Neural-network predictions for possibly hypothetical materials (not first-principles results).

Formula, Space group, System, Theory, Result
Mg2Hf5O12, P-1, at 300 K, ML-r²SCAN, median group velocity of heat-carrying phonons 2.97 km/s
CoMoF5, C2/c, -, ML-r2SCAN+U, maximum integrated spin magnetization within an atomic sphere 2.56 μB
Sr3Cr2O9, C2/c, -, ML-r²SCAN, κ_min 0.96 W/(m K)
Pt2Te, P6_3/mmc, -, ML-r²SCAN, cohesive energy with SOC 4.27 eV/atom
Zn7Be8RhS16, P1, -, ML-r²SCAN, ΔE to next CB 0.78 eV
La5Gd3O12, I2_12_12_1, at 300 K, ML-r²SCAN, ω at 50% κph accumulation 42.4 cm⁻¹
calcium tetraborate (CaB4O7), Pmn2_1, at 300 K, ML-r²SCAN, ω at 50% κph accumulation 161 cm⁻¹
Bi3O3(VO4), R3m, -, ML-r2SCAN shifted to the HSE06 gap, Vd 17.6
LiNa2SrCl5, Cmc2_1, -, ML-r2SCAN+rVV10, E(VB) − E(VB−1) 0.002 eV
Cs6Si43H6, R32, -, ML-r²SCAN, predicted Eg^dir 0.88 eV
AcTh3Pd4, P2_1/m, -, ML-r²SCAN, net magnetization 0.001 μ_B/atom
Zn4In2Co2S9, Fmmm, -, ML-r²SCAN, zero-point energy 38.0 meV per atom
BaMg3MnCr5O16, I-4m2, -, ML-r2SCAN+U, ε2^inter(1.5 eV) 1.52
Ba6PdIn5, Cmmm, -, ML-r²SCAN, θD 150 K
SrAgAl, P-6m2, -, ML-r²SCAN, reflectance trough wavelength 594 nm
Fe3Ni3Ge2, Pmmm, -, ML-r²SCAN, elastic stiffness constant C66 88.7 GPa
Nb4ZnGa3SiRu3Rh4, I-4m2, -, ML-r²SCAN, density 9.7 g/cm3
C4H10N4Na2Se7, P-1, -, ML-r2SCAN+rVV10, elastic stiffness constant C33 32 GPa
BaTiSi2O7, P2_12_12, at 300 K, ML-r2SCAN+U, heat-capacity-weighted anharmonic linewidth-to-frequency ratio in percent 2.57
Zr5MoBi2, P-3, -, ML-r²SCAN, DOS at the Fermi level 0.71 per eV per atom
Sc2Zn4AsP3, P3, -, ML-r²SCAN, Debye-averaged speed of sound 3.47 km/s
Sc3ZrCu2, P4/mmm, -, ML-r2SCAN+rVV10, θD 358 K
KLiSn2F6, P1, -, ML-r2SCAN shifted to the HSE06 gap, static index of refraction (electronic only) 1.67
Ca4MgTa2Zn7Ga9, R-3m, -, ML-r²SCAN, g(EF) 0.312 per eV per atom